Surrogate-model predictions

- Fm-3m Cu(110)/Pbam Y4C5(100): ML-predicted r2SCAN+rVV10 ideal work of separation 1.96 J/m^2
- P4/mmm NbIr(101)/Pm-3m NbIr3(111): ML-predicted r2SCAN+rVV10 ideal work of separation 5.86 J/m^2
- I4/mmm In(101)/P-3m1 Ti2O(01-11): ML-predicted r2SCAN+rVV10 ideal work of separation 2 J/m^2
- I4/mmm In(110)/Cmcm HfTe5(010): ML-predicted r2SCAN+rVV10 ideal work of separation 0.38 J/m^2
- Imm2 Cu2SnTe3(101)/Pmn2_1 TaIrTe4(001): ML-predicted r2SCAN+rVV10 ideal work of separation 0.43 J/m^2
- Fm-3m BaS(100)/Ibam SiS2(010): ML-predicted r2SCAN+rVV10 ideal work of separation 0.23 J/m^2
- I4/mmm SrGa4(103)/Fm-3m Rh(111): ML-predicted r2SCAN+rVV10 ideal work of separation 3.15 J/m^2
- Pmn2_1 WTe2(001)/R-3m PtCoO2(01-12): ML-predicted r2SCAN+rVV10 ideal work of separation 0.73 J/m^2
- P-3m1 Ta2C(01-11) on Pm-3m MgAg(110): ML-predicted r2SCAN+rVV10 ideal work of separation 2.39 J/m^2
- P-4m2 AlGaAs2(112) [zincblende (110)]/P-4m2 AlInAs2(100) [zincblende (110)]: ML-predicted r2SCAN+rVV10 ideal work of separation 1.8 J/m^2
- P6_3/mmc K3Sb(0001)/P6_322 BaAl2O4(0001): ML-predicted r2SCAN+rVV10 ideal work of separation 0.91 J/m^2
- P63/mmc Pm(0001) on Cmcm TaB(111): ML-predicted r2SCAN+rVV10 ideal work of separation 3.17 J/m^2
- P6_3/mmc Ru(0001)/Pbam Bi2Al4O9(010): ML-predicted r2SCAN+rVV10 (remark: this method failed a lab check: work of separation) ideal work of separation 0.69 J/m^2
- Pnnm RuAs2(010) on P-31m SrSb2O6(11-20): ML-predicted r2SCAN+rVV10 ideal work of separation 1.86 J/m^2
- Fm-3m NaCl(100) on P-3m1 CaMg2Sb2(0001): ML-predicted r2SCAN+rVV10 ideal work of separation 0.46 J/m^2
- Fd-3m YIr2(100)/P6_3/mmc Ti3AlC2(0001): ML-predicted r2SCAN+rVV10 ideal work of separation 4.58 J/m^2
- Cmcm SrSn(001) on P43212 Y2Ge2O7(001): ML-predicted r2SCAN+rVV10 (remark: this method failed a lab check: work of separation) ideal work of separation 0.76 J/m^2
- I-42d CdSnAs2(100)/C2/m GaTe(20-1): ML-predicted r2SCAN+rVV10 ideal work of separation 0.19 J/m^2
- FeSi-type RhSi(110)–Ba(110) interface: ML-predicted r2SCAN+rVV10 (remark: this method has passed no lab check, and failed one on pairs that react) ideal work of separation 2.07 J/m^2
- Fm-3m Al(100)/I-42d CuInSe2(103): ML-predicted r2SCAN+rVV10 (remark: this method failed a lab check: work of separation) ideal work of separation 1.13 J/m^2
- R-3m NiCl2(0001) on I41/amd LuVO4(100): ML-predicted r2SCAN+rVV10 ideal work of separation 0.31 J/m^2
- P3_121 BaZnO2(01-12)/F-43m InP(110): ML-predicted r2SCAN+rVV10 ideal work of separation 1.12 J/m^2
- P63/mmc Hf(0001) on Pm-3n V3Ge(111): ML-predicted r2SCAN+rVV10 ideal work of separation 4.2 J/m^2
- Fm-3m Ni(110)/R3m NiS(11-20): ML-predicted r2SCAN+rVV10 ideal work of separation 2.97 J/m^2